According to ML-r²SCAN with HSE06 band edges, a vacancy on the calcium sublattice in orthorhombic SnCa2 in Pnma (in the growth limit that most favours this defect) (remark: further charges may be stable) has a formation energy with the Fermi level at midgap of 0.9 eV.